Estimates, from a fitted model

Columns: ML-estimated E_g [eV]; ML-estimated isotropic shear modulus [gigapascals]; ML-estimated highest phonon frequency [THz]; ML-estimated polycrystalline bulk modulus [GPa]
Sn0.65Ca0.35Se: 1.03 26 5.58 50
Sr3Fe2Cu2S2O5: 1.19 46 18.2 100
TlAsS3: 2.00 11 12.6 20
K2S3Te3O16: 4.06 18 35.4 31
Al3AgO5: 4.35 77 24.9 190
Mg0.94Cd0.06InAlTe4: 1.91 15 9.73 29
NGe2: 1.18 49 17.4 67
NdTlSe2: 1.51 22 4.56 39
AuI2: 1.21 7.9 5.29 17
Zn0.8Sr0.2O: 3.34 43 18.8 110
AgGa0.64Al0.36Se2: 2.08 18 10.8 54
CsLaHgTe3 (#63): 1.89 11 5.09 19
CoGa2S4: 1.91 24 12.9 43
CsErCdSe3 (#63): 2.54 15 6.37 25
Cu2AlBSe4: 2.88 36 17.1 90
Zn0.756Cd0.084Be0.04Mg0.12Se: 2.72 26 12.0 63